Estimates, from a fitted model

For each compound: ML-estimated band gap energy [electron volts]; ML-estimated melting temperature [K]
Ag2ZnSi0.4Ge0.6S4: 2.71 1186
NaCe2CuSe4: 1.63 1511
Cs4Ag3Bi9Te17: 0.36 918
MgGeAs2: 1.49 1056
Cd0.95Mg0.05S: 2.55 1592
NaLi2As: 1.76 1127
C5.2Li7.8H10N (C2, No. 5): 3.85 553
Mg2S2.4Se1.6Si (Pnma, No. 62): 3.57 1381
Ba2.85Sr0.15SiO: 0.62 1424
HoAg3O4: 0.91 1327
BaAg2Ge0.98Si0.02Se4: 1.54 1129
K2Mo2S2O11: 3.44 800
Ba3DyP2.94As0.06Se9: 1.97 1192
MgAs2: 1.58 1026
NaH2I3O9: 4.18 596
CuSnSF: 1.85 899
LiV0.98Cr0.02O3: 2.79 900
LiAl2CuSe4 (I-42d, No. 122): 3.10 1320
Cu2ZnGeO0.1S0.9Se3: 1.59 1156
Na2TiAg2S4 (P42/mcm, No. 132): 2.08 1073
Fe3TeO6: 2.31 1424
Lu10Se14S: 2.15 1843
K3LiSn3Se8: 2.12 845
LaAl0.85Sc0.15S3: 2.55 1503
Mo0.4W0.6S2: 2.03 1568
NaNb3(BiO3)4: 3.05 1387
SnS1.87O0.13: 2.09 1023
Cs2CuCl2Br2 (Cmce, No. 64): 1.89 666
EuAl2Te4: 1.87 1288
Ga2CuNaS4: 2.63 1232
CaDy2PdO5: 2.42 2205
K3Ge: 0.93 723